Estimates, from a fitted model

ML-estimated formation enthalpy [eV per atom]:
nickel pernitride (NiN2) is 0.24
Co2FeGdO5 is -2.10
ClSn2 is -0.55
AuGaGdRu2 is -0.44
Cu0.9Fe0.1O is -0.86
H14MgO11Se is -1.18
Bi3O8Re is -1.45
As3FO4 is -1.49
Si2Tc is -0.42
CeIr2O6 is -1.75
Cu4Ge6Mn7 is -0.12
Ba5Zr2N6 is -1.19
Ag4B3 is 0.20
F5Fe5Mg3O14Si3 is -2.67
CuO3 is -0.17
SrAlSiO4F is -3.55
NiY2 is -0.31
Ag2C11La3O13 is -1.44
Cl3Lu2 (#12) is -2.06
silver hexafluorophosphate (AgPF6) is -2.41
O4Te is -0.46
O4Pr2Zn is -3.15
GdHg3 is -0.46
Mg3Mn is 0.04